A fitted model's guesses for materials that may not exist (not simulated directly):

We ran ML-r²SCAN on PtCuNiMg₃Y₃ (P6̄, #174) and found that its mean sound velocity v_m is 2.23 km s⁻¹. We ran ML-r2SCAN shifted to the HSE06 gap on BiK₂IO₆ (Cmc2₁, #36) and found that its refractive index n_c at 589 nm is 1.95. When Li on Sr's site in SrAlF5 (P212121) (in the growth that favours it most) is calculated with ML-r2SCAN with HSE06 band edges (remark: further charges may be stable), the defect formation energy ΔH_D,q (q = 0, E_F = E_V) is 2.44 eV. We ran ML-r²SCAN on Al₅Ga₄Ag (C2/m, #12) and found that its intensity reflection coefficient at 633 nm is 89.4 %. When Ni3MnSe8 (R-3m) is calculated with ML-r2SCAN+rVV10, the speed of sound (transverse waves) is 1.69 km s⁻¹. We ran ML-r2SCAN+U shifted to the HSE06 gap on CuMn₅Sb₄O₁₆ (P2₁, #4) and found that its double refraction for 589 nm light is 0.125. When In₂Ge₃Te₆ (C2/m, #12) is calculated with ML-r2SCAN+rVV10, the Fermi-level density of states is 0.377 per eV per atom. We ran ML-r2SCAN+rVV10 shifted to the HSE06 gap on PaCa₂Ag₃Se₆ (C2/m, #12) and found that its double refraction for 589 nm light is 0.210.